Estimated by a model fitted to DFT

a film of Ni3Se2(01-12) (R32) on LaRh2(100) (Fd-3m) was studied in surrogate r²SCAN+rVV10, where its W_sep equals 2.6 J m-2.

a film of LuRh2(100) (Fd-3m) on Nb5Si3(110) (I4/mcm) was studied in surrogate r²SCAN+rVV10, where its W_sep equals 4.5 J m-2.